Surrogate-model predictions

crystal  method  W_sep [J m⁻²]
tetragonal hafnium dihydride (112)/cubic erbium arsenide (100)  ML-predicted r2SCAN+rVV10  1.6